# Learned estimates of DFT results for possibly hypothetical materials (not calculations)

| compound | space group | case | method | remark | result |
|---|---|---|---|---|---|
| interface of Zn$_{0.5625}$Cd$_{0.25}$Mg$_{0.1875}$Te with InAlAs (In fraction 0.25) on Al$_{0.5625}$Ga$_{0.4375}$Sb(001) | - | - | ML-HSE06 + spin-orbit coupling | this method failed a lab check | conduction-band edge of In$_{0.25}$Al$_{0.75}$As above that of Zn$_{0.5625}$Cd$_{0.25}$Mg$_{0.1875}$Te -0.5 eV |
| F$_4$Ga$_2$Te | C2/c | - | ML-r2SCAN | without LO-TO splitting | top zone-centre optical mode 552 1/cm |
| LaMo$_9$O$_{35}$Zr$_{11}$ | P-1 | - | ML-r2SCAN+U | - | G 76 GPa |
| CoGaIn$_{33}$Nb$_4$Sn$_{12}$ | I222 | - | ML-r2SCAN | - | G 21 GPa |
| (11-3) F$_3$Fe$_2$N surface | P2$_1$/c | from the bulk band edges | ML-HSE06 | - | ionization energy 7.4 eV |
| Cd$_8$Mn$_4$Ni$_8$W | P4/m | - | ML-r2SCAN | - | heat of formation 0.0 eV atom⁻¹ |
| In2Se2S | I41md | (100) surface | ML-r2SCAN | - | surface energy per unit area 0.4 J m-2 |
| CaSn(AsO4)2 | Cm | - | ML-r2SCAN | - | hole effective mass 3.2 m₀ |
| WC (10-10)/SrZnF$_4$ (001) | - | - | ML-r2SCAN+rVV10 | this method failed a lab check | work of separation W$_{sep}$ 0.5 J m-2 |
| DyO$_6$RuSr$_2$ | C2/m | - | ML-r2SCAN+rVV10, without spin-orbit coupling, averaged at 300 K, over all directions | - | ⟨m$_h$*⟩ 3 m₀ |
| Li$_2$MgO$_3$ | C2/m | - | ML-r2SCAN+U | - | B$_0$ 104 GPa |
| Ba$_2$MgN$_9$O$_9$TaZr$_8$ | Fm-3m | - | ML-r2SCAN | - | free-carrier plasma frequency 1.7 eV |
| K$_2$MnO$_3$ | C2/m | neutral potassium vacancy (V$_{K}$), K-rich | ML-r2SCAN | - | E$_{form}$ 3.2 eV |
| AlCuMg$_2$S$_4$ | I-42m | neutral copper vacancy (V$_{Cu}$), Cu-rich | ML-r2SCAN+rVV10 | - | E$_{form}$ 0.9 eV |
| amorphous 42BaO–33ZrO$_2$–17SiO$_2$–8HfO$_2$ (mol%) | - | - | ML-r2SCAN | a learned potential made the glass | static dielectric constant ε$_0$ 15 |
| C$_8$H$_6$I$_2$HgN$_4$ | P2$_1$/c | - | ML-r2SCAN+rVV10 | - | electron effective mass 3 m₀ |
| CuAl2 on CdSe(0001) | - | - | ML-r2SCAN with HSE06 band edges | this method failed a lab check | barrier height Φ$_{Bn}$ -0.4 eV |
| silver containing dissolved iodine at 800 kelvin | - | - | ML-r2SCAN | - | free energy of grain boundary segregation -0.6 eV |
| BiCaGePd$_{12}$Sb | Pmma | - | ML-r2SCAN | - | heat of formation -0.4 eV atom⁻¹ |
| film of Cu (001) on Zr-terminated SrZrO$_3$ (101) (orthorhombic perovskite type) | - | - | ML-r2SCAN+rVV10 | this method failed a lab check | work of separation W$_{sep}$ 1.3 J m-2 |
| GaS monolayer on an Ir (110) electrode | - | - | ML-r2SCAN+rVV10 | - | rigid work of separation 1.4 J m-2 |
| B$_4$Ba$_2$MgP$_3$ | P-4m2 | - | ML-r2SCAN | - | free-carrier plasma frequency 3.2 eV |
| AuBaRhZn | Pmma | - | ML-r2SCAN+rVV10 | - | G 23 GPa |
| Co$_5$Ge$_3$ | C2/c | - | ML-r2SCAN | - | predicted electronic band gap 0.0 eV |